Properties predicted by machine learning (not first-principles results)

With ML-DFT (r2SCAN), we obtain for a Ga₃Au₅(411) slab (space group I4/mcm, no. 140) an E_vac − E_F of 4.66 eV. Calculations on Sb₁₄Se₇₆Te₁₀ glass with ML-r2SCAN with HSE06's shift (remark: a learned potential made the glass; this method failed a lab check) yield a predicted band gap energy by the Tauc method of 1.07 eV. Calculations on Si₀.₇₁Ca₀.₂₉OxNy glass (N/(N+O) = 0.77) with ML-DFT (r2SCAN) (remark: a learned potential made the glass) yield a static dielectric constant of 10.4. Calculations on a Zr₂La₂Ba₅O₁₁F₂(213) slab (space group I4/mmm, no. 139) with ML-DFT (r2SCAN) yield a valence band maximum below the vacuum level of 3.83 eV. With ML-r2SCAN with HSE06 band edges, we obtain for a Cl-on-O substitution in Li₃TaO₄ (lithium orthotantalate) (space group C2/c, no. 15) (remark: further charges may be stable) a (+/0) defect level above the top of the valence band of 4.70 eV. Calculations on SnPd₂Ba (space group I4₁/amd, no. 141) with ML-r2SCAN+rVV10 yield a predicted band gap of 0.00 eV. Calculations on Cr₅Gd₂Pm₃O₁₅ (space group P1, no. 1) with ML-hybrid DFT (HSE06) (remark: 4f levels left out) yield a predicted band gap of 4.13 eV. Calculations on the InAs–Tm₀.₉Ta₀.₁O₁.₆ interface with ML-r2SCAN with hybrid band edges (remark: a learned potential made the glass; this method failed a lab check; 4f levels left out) yield a ΔE_c (Tm₀.₉Ta₀.₁O₁.₆ relative to InAs) of 3.33 eV. With ML-DFT (r2SCAN), we obtain for the (011) facet of PbTa₂O₆ (lead metatantalate) (space group Pm, no. 6) a surface energy γ of 0.90 J m⁻². With ML-r2SCAN+rVV10, we obtain for a SnMg₃Te₄(101̄) slab (space group P2/c, no. 13) a valence band maximum below the vacuum level of 4.54 eV. With an ML model of a learned potential, we obtain for As₇Ge₁₅Se₇₂Si₆ glass a density of 3.80 g/cm3. With ML-DFT (r2SCAN), we obtain for Sn₂NbZn (space group Cmcm, no. 63) an average linear thermal expansion coefficient at 300 K of 13.2 ppm/K.